Estimates from a network trained on simulations for real and hypothetical materials:

Q: What does ML-r²SCAN+rVV10 give for Bi7Sn6Co2Hf4 (space group R-3m)?
A: The interband imaginary permittivity ε″ at 0.75 eV is 44.0.

Task: estimate the ML-r²SCAN shifted to the HSE06 gap result for Y3Br2O3F (space group Imm2).
Answer: long-wavelength refractive index 1.90

Task: estimate the ML-r²SCAN result for Zn2GaCu6Si2 (space group Immm).
Answer: Fermi-level density of states 0.243 per eV per atom

Task: estimate the ML-r²SCAN+rVV10 result for Cs(110) [Im-3m] grown on TiC(100) [Fm-3m], lattice match 2.
Answer: contact potential difference -2.46 eV